{"formula": "P22F30FeO4", "sg": "P-1", "xc": "ML-r²SCAN + spin-orbit coupling", "conduction-band spin-splitting constant α [eV Å]": 0.0000}
{"formula": "triclinic NaCd4Ti5O15H", "sg": "P-1", "xc": "ML-r²SCAN + spin-orbit coupling", "conduction-band spin-splitting constant α [eV Å]": 0.0000}
{"formula": "trigonal Na3BrCl2", "sg": "P-3m1", "xc": "ML-r²SCAN + spin-orbit coupling", "conduction-band spin-splitting constant α [eV Å]": 0.0000}
{"formula": "cubic silver osmium iodide Ag2OsI6", "sg": "Fm-3m", "xc": "ML-r²SCAN + spin-orbit coupling", "conduction-band spin-splitting constant α [eV Å]": 0.0000}